Estimates, from a fitted model

Columns: ML-estimated volume per atom [Å³ per atom]; ML-estimated bulk modulus [GPa]
PdSn2Sr, 24.9 58
SrPb0.02Cu0.98O2, 13.68 108
FeNa3PS4, 21.5 31.4
Al4MnY2Ge2, 18.88 86
InSm2O4Cl, 16.01 101
Fe2Ge4O11, 11.59 121
Pd9Ge2, 14.64 174
NdZr6BN10, 12.26 199
ErGaTe, 25.8 52
CaY2NiO5, 12.42 143
SbH17Se4C9N8, 12.33 10.5
H6Cu2O4C4F, 9.64 24.0
Li14S2N8O, 10.23 50.0
AuGe [P2_13, no. 198], 18.38 97
LiCr0.21Ni1.79O4, 9.86 115
Zr6Pd20P13, 15.00 159